ML estimates for materials that may not exist (not calculations):

When tetragonal O₉STe₂ in P4₂/nmc is calculated with ML-r²SCAN+rVV10, the B_0 is 104 GPa.

We ran ML-r²SCAN on monoclinic KO₃PdTb in C2/m and found that its B_0 is 91 GPa.

We ran ML-r²SCAN+rVV10 on Zr₁₅.₃Si₁₁.₁La₈.₃O₆₅.₃ glass (remark: a learned potential made the glass) and found that its formation energy is -3.49 eV/atom.

We ran ML-r²SCAN with HSE06 band edges on PtTe₂/Ga₂AsP(001) (remark: this method failed a lab check) and found that its electron Schottky barrier is 1.23 eV.

When the Tl impurity in Ag at T = 550 K is calculated with ML-r²SCAN, the intergranular segregation free energy is -0.25 eV.

We ran ML-r²SCAN on orthorhombic AuNaO₂ in Cmcm and found that its electron band mass is 0.97 m_0.

We ran ML-r²SCAN on Si₂₂.₉Ti₁₄.₁O₄₀.₉N₂₂ glass (remark: a learned potential made the glass) and found that its static relative permittivity is 11.2.

When a neutral Vac_S center in tetragonal Cu₄RbS₃ in P4/mmm (in the sulfur-rich limit) is calculated with ML-r²SCAN, the ΔE_f is 1.89 eV.

When orthorhombic Cu₆NiZn₅ in Immm is calculated with ML-r²SCAN, quasi-harmonic to first order, the r²SCAN orientation-averaged coefficient of linear thermal expansion at 300 K is 16.9 ppm/K.

We ran ML-r²SCAN with hybrid band edges on a film of a-Cu₀.₅Hf₀.₅O₀.₉₁N₀.₃₉ on Si (remark: a learned potential made the glass; this method failed a lab check) and found that its electron injection barrier is 0.72 eV.

When triclinic Ba₂Cd₄Mg₆O₃Sb₆ in P-1 is calculated with ML-r²SCAN, quasi-harmonic to first order, the r²SCAN orientation-averaged coefficient of linear thermal expansion at 300 K is 14.5 ppm/K.

We ran ML-r²SCAN with HSE06 band edges on Mg₂Au/SiGe(110) (remark: this method failed a lab check) and found that its electron Schottky barrier is 0.77 eV.

We ran ML-r²SCAN+rVV10 on a Cu(110) contact to single-layer InSe and found that its work of separation without relaxation is 0.86 J m⁻².

When the (100) face of orthorhombic GeMnNa₂S₄ in Pma2 is calculated with an ML model of the study of adsorption in HSE06+D4 (starting from r²SCAN's structures), the energy change on oxygen adsorption using the HSE06 hybrid functional with Grimme's D4 dispersion is 1.65 eV.

We ran ML-r²SCAN+rVV10 on Hf₁₇.₈Ta₁₀.₃Y₄.₂O₆₇.₇ glass (remark: a learned potential made the glass) and found that its formation energy is -3.52 eV/atom.

When trigonal Bi₂Ge₂S₅ in P-3m1 is calculated with ML-r²SCAN+rVV10, the r2SCAN-BTE orientationally averaged lattice thermal conductivity at 300 K in the isotopically pure limit is 1.60 W/m-K.